According to ML-BEEF-vdW, on RPBE's structures, the (001) surface plane of Ni₅In₃Te [P4/nmm] has a BEEF-vdW nitrogen adsorption energy E_ads of 1.73 eV.
According to an ML model of the study of adsorption in HSE06 (starting from r2SCAN's structures), the (010) surface of Sr2Co3 [Cmcm] has a hydrogen adsorption energy calculated with the HSE06 hybrid functional of -0.58 eV.
At the ML model of the study of adsorption in HSE06+D4 (starting from r2SCAN+rVV10's structures) level, the (132) surface plane of Pb₂MnReO₆ [C2/m] shows a HSE06-D4 E_ad of O of 0.89 eV.
At the ML model of the study of adsorption in HSE06 (starting from r2SCAN+rVV10's structures) level, the (101̄0) surface plane of Na₃TlAu₆Se₅ [P31m] shows an energy of adsorption of CO from the Heyd–Scuseria–Ernzerhof (HSE06) functional of -0.35 eV.
At the ML-r2SCAN level, the (210) surface plane of CeCoB₄ [Pbam] shows a F adsorption energy (r2SCAN) of -2.09 eV.
At the ML-r2SCAN level, the (001) surface plane of NiAgIn [Imma] shows a S adsorption energy (r2SCAN) of -1.37 eV.
According to ML-RPBE, the (210) surface of Ni3InC [Pm-3m] has an E_ad of N using RPBE of 0.12 eV.
At the ML-RPBE level, the (110) surface of AuGa2 [Fm-3m] shows an E_ad of S using RPBE of -0.56 eV.
At the ML-RPBE level, the (010) surface of FeZn2 [Immm] shows an E_ad of N using RPBE of 0.27 eV.
According to ML-RPBE, the (103) surface plane of Ti₂NbMo₂ [I4/mmm] has an E_ad of H using RPBE of -0.87 eV.
According to ML-r2SCAN, the (111) surface plane of PdGe₂ [Fm3̄m] has a N adsorption energy (r2SCAN) of 1.20 eV.
According to ML-r2SCAN, the (001) surface plane of TiTaO₄ [Cmmm] has an O adsorption energy (r2SCAN) of -0.89 eV.
According to an ML model of the study of adsorption in HSE06 (starting from r2SCAN's structures), the (110) surface plane of ScW₃C₃ [Pm3̄m] has a hydrogen adsorption energy calculated with the HSE06 hybrid functional of -1.08 eV.
At the ML-RPBE level, the (011) surface plane of SrGe [Pnma] shows a RPBE adsorption energy of CO of -0.56 eV.
According to an ML model of the study of adsorption in HSE06 (starting from r2SCAN+rVV10's structures), the (0001) surface plane of Y₂Cr₂Zn [P6₃/mmc] has a sulfur adsorption energy calculated with the HSE06 hybrid functional of -3.49 eV.
According to ML-RPBE, the (101) surface plane of Ti₂V₃Si₆Ni₂W₂ [Imm2] has an E_ad of H using RPBE of -0.76 eV.